Estimates from a network trained on simulations (not first-principles results):

When Fm-3m NaCl(100) on R-3m RbNdS2(0001) is calculated with ML-r²SCAN+rVV10 with HSE06 band edges (remark: 4f levels left out), the VBO (NaCl relative to RbNdS₂) is -4.65 eV.

We ran ML-r²SCAN+rVV10 with HSE06 band edges on the LaTaO₄(001)/SrMg₂Bi₂(0001) heterojunction, coincidence cell 2 and found that its VBO (LaTaO₄ relative to SrMg₂Bi₂) is -4.55 eV.